Learned estimates of DFT results for possibly hypothetical materials.

formula	symmetry	method	remark	result
rhombohedral Li4Ta12Al9Co4Ge3	R3m, #160	ML-r2SCAN, quasi-harmonic to first order	-	average linear CTE at 300 K (r2SCAN) 7.3 ×10⁻⁶ K⁻¹
Ta(100) covered by Ca4P2O(001)	-	ML-r2SCAN+rVV10	this method failed a lab check	work of separation 1.77 J/m^2
BePd/Si(001) interface, with interfacial Bi	-	ML-r2SCAN with HSE06 band edges	this method failed a lab check	n-type SBH 0.45 eV
non-crystalline Si0.17B0.7C0.05H0.08 (2.358 g/cc)	-	ML-DFT (r2SCAN)	a learned potential made the glass	static dielectric constant 18.3
Ni(110)/1L SnSe junction	-	ML-r2SCAN+rVV10	-	unrelaxed work of separation W_sep 3.41 J/m^2
hexagonal GaN(10-10)/cubic HfO2(110) heterojunction, lattice match 3	-	ML-r2SCAN+rVV10 with HSE06 band edges	-	barrier height for holes going from the film to the substrate 1.40 eV
MgZnO (Mg fraction 0.3125)/InGaN (In fraction 0.25) heterojunction, strained to Cd0.125Zn0.875O (10−10)	-	ML-HSE06 with spin–orbit coupling	this method failed a lab check	barrier height for holes going from the first layer to the second layer -0.39 eV
CoSi2(110)/1L MoSe2 junction	-	ML-r2SCAN+rVV10 with HSE06 band edges	this method failed a lab check	n-type SBH 0.68 eV